This document contains no calculations or measurements, only machine-learned estimates of what each named method would give. Some random noise has been added.

We report the ML-estimated r2SCAN dopant segregation energy (best interface site relative to the semiconductor interior, negative if the interface is preferred) for an interstitial vanadium atom at the interface that Si(001) forms with LaSn3 (relaxed from COD 5910073) (remark: an idealized interface) as -1.31 eV.
The ML-estimated r2SCAN number for the interface segregation energy of Hf at an interstitial site at the Si(111) face beneath a layer of Cu (remark: an idealized interface) is about -1.3 eV.
With ML-estimated r2SCAN, the interfacial dopant segregation energy for Ru at an interstitial site placed at the SrSi-on-Ge(001) interface (remark: an idealized interface) is about -1.7 eV.
The ML-estimated r2SCAN result for the dopant segregation energy (positive if the dopant prefers the semiconductor interior to every interface site) of B at a site normally held by Ge at an interface site in the NiSi/Ge(001) stack (remark: an idealized interface) is about -0.5 eV.
In the ML-estimated r2SCAN description of one Ni atom in an interstitial position at the interface that Si(111) forms with Re (remark: an idealized interface), the bulk-to-interface transfer energy (dopant energy at the best interface site minus that in the semiconductor) is -2.0 eV.
Method: ML-estimated r2SCAN; property: segregation energy (final minus initial energy as the dopant leaves the semiconductor interior for the best interface site); structure: Ga substituting for Ge at the TaGe2/Ge(111) interface (remark: an idealized interface); value: -0.2 eV.
For the segregation energy (energy change on moving the dopant from inside the semiconductor to its most stable interface site) for an extra Cr atom between lattice sites at the plane of contact between BaSi and Si(001) (remark: an idealized interface), the ML-estimated r2SCAN value is -1.02 eV.
For Ga on the Si sublattice located at the Si(111)/Ti3Pt5 boundary (remark: an idealized interface), the segregation energy (dopant energy at the best interface site minus that inside the semiconductor) at the ML-estimated r2SCAN level of theory is -0.71 eV.
Modelling Zn occupying one Si site sitting between the amorphous Sc0.6La0.4O1.5 film and the Si(001) surface (remark: an idealized interface; a learned potential made the glass) with ML-estimated r2SCAN, one finds that the solute segregation energy (energy with the dopant at its preferred interface site less that with it in the semiconductor) is about 0.0 eV.
Q: What is the ML-estimated r2SCAN best-site segregation energy for the N interstitial in the interfacial region of Ba/Si(001) (remark: an idealized interface)? A: about -2.4 eV.
Evaluating the dopant segregation energy (positive if the dopant prefers the semiconductor interior to every interface site) for an extra Cl atom between lattice sites at the interface that Si(110) forms with Mo3Ge (A15) (remark: an idealized interface) with ML-estimated r2SCAN gives -1.08 eV.
In ML-estimated r2SCAN, the best-site segregation energy (interface minus semiconductor interior) associated with Be occupying one Si site where Er meets Si(110) (remark: an idealized interface) is about -3.0 eV.
When the Be-on-Si substitution at the Si(111) face beneath a layer of Y3Ge5 (remark: an idealized interface) is treated with ML-estimated r2SCAN, the solute segregation energy (energy with the dopant at its preferred interface site less that with it in the semiconductor) is -1.42 eV.
Q: What is the ML-estimated r2SCAN segregation energy (negative when the best interface site is more stable than a site inside the semiconductor) for an extra Ag atom between lattice sites located at the Si(001)/Hf4CuSi4 boundary (remark: an idealized interface)? A: about -2.56 eV.
According to ML-estimated r2SCAN, the segregation energy for interstitial Zr in the interfacial region of Hf5Ge3/Si(110) (remark: an idealized interface) equals about -3.3 eV.
